## InAs0.125P0.875/GaAs0.6875Sb0.3125 on MgS0.875Se0.125(001)
ML-HSE06 + spin-orbit coupling results
remark: this method failed a lab check
conduction band offset of the second layer with respect to the first layer: 0.3 eV

## Al0.625Ga0.375As/In0.4375Ga0.5625P on In0.0625Al0.9375As(110)
ML-HSE06 + spin-orbit coupling results
remark: this method failed a lab check
conduction band offset of the second layer with respect to the first layer: -0.2 eV

## In0.3125Al0.6875As0.5Sb0.5/InAs0.125P0.5625Sb0.3125, strained to Al0.0625Ga0.9375Sb (001)
ML-HSE06 + spin-orbit coupling results
remark: this method failed a lab check
conduction band offset of the second layer with respect to the first layer: -0.8 eV

## Ga0.25In0.75As/AlSb0.9375As0.0625, strained to In0.625Al0.375As (001)
ML-HSE06 + spin-orbit coupling results
remark: this method failed a lab check
conduction band offset of the second layer with respect to the first layer: 1.1 eV

## Ge/In0.3125Al0.5625Ga0.125As0.3125P0.6875, strained to In0.4375Al0.5625As (001)
ML-HSE06 + spin-orbit coupling results
remark: this method failed a lab check
conduction band offset of the second layer with respect to the first layer: 0.4 eV

## Ge0.28125Si0.71875/Al0.75Ga0.25As0.75Sb0.25, strained to Si0.5Ge0.5 (110)
ML-HSE06 + spin-orbit coupling results
remark: this method failed a lab check
conduction band offset of the second layer with respect to the first layer: 0.0 eV

## Ga0.5625In0.4375As/Ge, strained to InP0.5Sb0.5 (001)
ML-HSE06 + spin-orbit coupling results
remark: this method failed a lab check
conduction band offset of the second layer with respect to the first layer: 0.0 eV

## Ga0.25Al0.75Sb/Al0.375In0.625As, strained to Al0.25Ga0.75As (001)
ML-HSE06 + spin-orbit coupling results
remark: this method failed a lab check
conduction band offset of the second layer with respect to the first layer: -0.1 eV